Estimated by a model fitted to DFT

[estimated r2SCAN+rVV10] PtAl(111) (P213) with a trimolybdenum silicide (100) (Pm-3n) overlayer: work of separation = 4.16 J/m²
[estimated r2SCAN+rVV10] I4/mmm SrGa4(101) on Pm-3m CoAl(100): work of separation = 4.37 J/m²
[estimated r2SCAN+rVV10] Fd-3m C(110) on R-3m TlSbTe2(10-14): work of separation = 1.53 J/m²
[estimated r2SCAN+rVV10] VTc(110) (Pm-3m) with an yttrium dodecaboride (110) (Fm-3m) overlayer: work of separation = 5.37 J/m²
[estimated r2SCAN+rVV10] Pm-3m BaNbO3(110) on Pnma SrV2O6(001) (remark: this method failed a lab check: work of separation): work of separation = 1.22 J/m²
[estimated r2SCAN+rVV10] LaGa2(10-11) (P6/mmm) with a palladium diarsenide (110) (Pa-3) overlayer: work of separation = 2 J/m²
[estimated r2SCAN+rVV10] SrMg2As2(0001) (P-3m1) with an YCuS2(001) (Pnma) overlayer: work of separation = 0.68 J/m²
[estimated r2SCAN+rVV10] NaMgAs(101) (P4/nmm) with a PrMg2(100) (Fd-3m) overlayer (remark: this method failed a lab check: work of separation): work of separation = 1.19 J/m²
[estimated r2SCAN+rVV10] Ba3Nb2O8(0001) (R-3m) with an AlGaN2(010) (Pmc21) [wurtzite (10-10)] overlayer: work of separation = 1.38 J/m²
[estimated r2SCAN+rVV10] Pm-3m TiIr3(111) on Fm-3m HfN(100): work of separation = 3.62 J/m²
[estimated r2SCAN+rVV10] Cs2Se3(010) (Cmc21) with a strontium zirconate (100) (Pm-3m) overlayer: work of separation = 0.57 J/m²
[estimated r2SCAN+rVV10] RbNdS2(10-14) (R-3m) with a barium stannate (100) (Pm-3m) overlayer: work of separation = 1.03 J/m²